Gd4In3C2Cl13 features an ML-estimated melting point of 670 kelvins.